Machine-learning estimates, not calculations

estimated r²SCAN+rVV10 gives a HfC (100)/Pd4S (001) stack a work of separation of 3.1 J/m². estimated r²SCAN+rVV10 gives P6/mmm YB2(10-11) on Pm-3m TbMg(110) a work of separation of 2.11 J/m². estimated r²SCAN+rVV10 predicts that a Ti6Ge5 (011)/Pt6Si5 (001) stack has a work of separation of 3.61 J/m². estimated r²SCAN+rVV10 predicts that a NiAl (110)/Sr3Ti2O7 (001) stack (remark: this method failed a lab check: work of separation) has a work of separation of 1.03 J/m².